| compound | symmetry | theory | result |
|---|---|---|---|
| (010) orthorhombic Sc3Ga2Al surface | Cmmm | ML-RPBE | adsorption energy of N by RPBE -1.45 eV |
| (001) orthorhombic La12AlCr6Fe2Si3 surface | Amm2 | ML-RPBE | adsorption energy of CH3 by RPBE 0.34 eV |